La2AlO3N (space group I4mm) / ML-r²SCAN / first-moment Debye temperature 626 K